Surrogate-model predictions

Crystal, Space group, System, Method, Remark, Result
alpha-Al2O3, R-3c, extra H atom between lattice sites and Sn at a site normally held by Al on neighbouring sites, ML-estimated HSE06, -, binding energy for Sn_Al(0) + H_i(-1) → Sn_Al–H_i(-1) 1.2 eV
bulk 2H-MoS2, -, Cl on the S site next to F at a S site, ML-HSE06, -, fixed-charge binding energy for Cl_S(0) + F_S(0) → Cl_S–F_S(0) 0.49 eV
wurtzite AlN, -, nearest-neighbour configuration of Ti at a site normally held by Al and the C_Al substitutional defect, ML-HSE06, shallow levels aren't counted, transition level for 0/-1 relative to the VBM 4.03 eV
monoclinic Ga2O3, -, zinc on the gallium site beside cadmium at a gallium site, estimated HSE06, shallow levels aren't counted, +1/0 thermodynamic level (from VBM) 0.65 eV
4H-SiC, -, first-neighbour pair formed by the Ni_i defect and a single B atom replacing C, surrogate HSE06, -, binding energy for B_C(-1) + Ni_i(0) → B_C–Ni_i(-1) 0.47 eV
germanium, -, P on Ge's site next to interstitial Ge, ML-predicted HSE06, shallow levels aren't counted, transition level below conduction band (+1/0) 0.14 eV
wurtzite GaN, P63mc, Hf occupying one Ga site with a vacancy left by a missing N atom as its nearest neighbour, ML-HSE06, shallow levels aren't counted, ε(+1/0) above the valence band maximum 2.41 eV
monoclinic HfO2, -, Nb substituting for Hf paired with P substituting for Hf, ML-predicted HSE06, shallow levels aren't counted, transition level above valence band (-1/-2) 4.68 eV
HfZrO4, Pc, "substitutional Na on the Zr site as a nearest neighbour of the Ca-on-Hf substitution, an ordered alloy", ML-predicted HSE06, shallow levels aren't counted, transition level above valence band (-3/-5) 2.09 eV